# Predictions of a model fitted to DFT (not simulated directly)

According to ML-r2SCAN, amorphous Zr44As26In23S7 (remark: a learned potential made the glass) has a static dielectric constant of 20.9.